These calculated values have been blurred a little, so none is exact

{"compound": "monoclinic HfO2", "space_group": "P21/c", "system": "Lu on Hf's site next to S on O's site", "method": "approximate HSE", "remark": "Lu_Hf–S_O(+7) may not be converged; the host may rearrange around Lu_Hf–S_O(+5); Lu_Hf–S_O(+5) may not be converged; a level of Lu_Hf–S_O may be missing", "transition level ε(7+/5+) measured from the VBM [eV]": 0.18}
{"compound": "diamond-cubic Ge", "space_group": "Fd-3m", "system": "Ge vacancy", "method": "approximate HSE", "remark": "at or just beyond a band edge in HSE06", "transition level ε(+/0) measured from the VBM [eV]": -0.37}
{"compound": "hafnon (HfO4Si)", "system": "fluorine–hydrogen defect pair (F_O–H_i)", "method": "approximate HSE", "remark": "the host may rearrange around F_O–H_i(-2)", "transition level ε(0/2-) measured from the VBM [eV]": 6.75}
{"compound": "cubic O3Sc2", "space_group": "Ia-3", "system": "fluorine–vacancy defect pair (F_O–V_O)", "method": "approximate HSE", "transition level ε(-/3-) measured from the VBM [eV]": 6.1}
{"compound": "wurtzite AlN", "space_group": "P63mc", "system": "Y on Al's site next to Y on Al's site", "method": "approximate HSE", "transition level ε(0/-) measured from the VBM [eV]": 5.85}
{"compound": "4H-SiC", "space_group": "P63mc", "system": "Mg on Si's site next to S on C's site", "method": "approximate HSE", "remark": "at or just beyond a band edge in HSE06", "transition level ε(2+/+) measured from the VBM [eV]": 0.16}
{"compound": "hexagonal La2O3", "space_group": "P-3m1", "system": "nitrogen–vacancy defect pair (N_O–V_O)", "method": "approximate HSE", "remark": "the host may rearrange around N_O–v_O(+8); N_O–v_O(+8) may not be converged; N_O–v_O(+7) has rearranged away from the named sites; N_O–v_O(+7) may not be converged; a level of N_O–v_O may be missing", "transition level ε(8+/7+) measured from the VBM [eV]": 0.54}
{"compound": "cubic O3Y2", "space_group": "Ia-3", "system": "calcium–nitrogen defect pair (Ca_Y–N_O)", "method": "approximate HSE", "transition level ε(+/-) measured from the VBM [eV]": 2.41}
{"compound": "β-N4Si3", "system": "oxygen–silicon defect pair (O_N–Si_N)", "method": "approximate HSE", "transition level ε(-/2-) measured from the VBM [eV]": 4.37}
{"compound": "ZB AsGa", "system": "sulfur–tellurium defect pair (S_As–Te_As)", "method": "approximate HSE", "remark": "the host may rearrange around S_As–Te_As(0)", "transition level ε(2+/0) measured from the VBM [eV]": 1.54}
{"compound": "sinoite (N2OSi2)", "system": "carbon–vacancy defect pair (C_N–V_O)", "method": "approximate HSE", "transition level ε(0/-) measured from the VBM [eV]": 3.02}
{"compound": "alpha-Al2O3", "system": "chlorine–vacancy defect pair (Cl_O–V_Al)", "method": "approximate HSE", "remark": "Cl_O–v_Al can rearrange into a lower defect", "transition level ε(+/0) measured from the VBM [eV]": 1.38}
{"compound": "m-O2Zr", "system": "lanthanum–lanthanum defect pair (La_Zr–La_Zr)", "method": "approximate HSE", "remark": "the host may rearrange around La_Zr–La_Zr(0)", "transition level ε(0/2-) measured from the VBM [eV]": 0.78}
{"compound": "wurtzite GaN", "space_group": "P6_3mc", "system": "carbon–manganese defect pair (C_Ga–Mn_Ga)", "method": "approximate HSE", "transition level ε(2+/+) measured from the VBM [eV]": 0.56}
{"compound": "alpha-quartz GeO2", "space_group": "P3_121", "system": "hafnium–phosphorus defect pair (Hf_Ge–P_Ge)", "method": "approximate HSE", "remark": "the host may rearrange around Hf_Ge–P_Ge(-1)", "transition level ε(+/-) measured from the VBM [eV]": 4.92}
{"compound": "GaInO4Zn", "space_group": "P2/m", "system": "magnesium–vacancy defect pair (Mg_Zn–V_In), an ordered alloy", "method": "approximate HSE", "remark": "the host may rearrange around Mg_Zn–v_In(0); Mg_Zn–v_In(-2) can rearrange into a lower defect; Mg_Zn–v_In can rearrange into a lower defect", "transition level ε(0/2-) measured from the VBM [eV]": 1.3}
{"compound": "alpha-quartz SiO2", "space_group": "P3221", "system": "C on O's site next to S on O's site", "method": "approximate HSE", "remark": "C_O–S_O(-1) has rearranged away from the named sites; C_O–S_O(-2) has rearranged away from the named sites", "transition level ε(-/2-) measured from the VBM [eV]": 5.08}
{"compound": "HfZrO4", "space_group": "Pc", "system": "Hf vacancy, an ordered alloy", "method": "approximate HSE", "remark": "v_Hf can rearrange into a lower defect", "transition level ε(2-/4-) measured from the VBM [eV]": 1.62}
{"compound": "bixbyite In2O3", "system": "magnesium at the indium position (Mg_In)", "method": "approximate HSE", "transition level ε(0/-) measured from the VBM [eV]": 0.61}
{"compound": "diamond cubic Si", "space_group": "Fd-3m", "system": "Ge on Si's site next to In on Si's site", "method": "approximate HSE", "remark": "Ge_Si–In_Si(0) may not be converged", "transition level ε(0/-) measured from the VBM [eV]": 0.64}
{"compound": "CuAu-I ordered As2GaIn", "space_group": "P-4m2", "system": "tellurium–vacancy defect pair (Te_As–V_As), an ordered alloy", "method": "approximate HSE", "transition level ε(2+/0) measured from the VBM [eV]": 0.55}
{"compound": "anatase O2Ti", "space_group": "I4_1/amd", "system": "magnesium–yttrium defect pair (Mg_Ti–Y_Ti)", "method": "approximate HSE", "transition level ε(-/3-) measured from the VBM [eV]": 1.31}
{"compound": "β-Ga2O3", "space_group": "C2/m", "system": "Ti on Ga's site next to interstitial O", "method": "approximate HSE", "transition level ε(2+/+) measured from the VBM [eV]": 0.68}
{"compound": "C", "space_group": "Fd-3m", "system": "magnesium–hydrogen defect pair (Mg_C–H_i)", "method": "approximate HSE", "transition level ε(+/0) measured from the VBM [eV]": 1}
{"compound": "O4SiZr", "space_group": "I4_1/amd", "system": "lanthanum–nitrogen defect pair (La_Zr–N_O)", "method": "approximate HSE", "remark": "La_Zr–N_O(+4) may not be converged; La_Zr–N_O(+3) may not be converged; the host may rearrange around La_Zr–N_O(+3); the host may rearrange around La_Zr–N_O(+4)", "transition level ε(4+/3+) measured from the VBM [eV]": 1.23}
{"compound": "cubic SZn", "system": "sodium–hydrogen defect pair (Na_Zn–H_i)", "method": "approximate HSE", "transition level ε(0/2-) measured from the VBM [eV]": 3.07}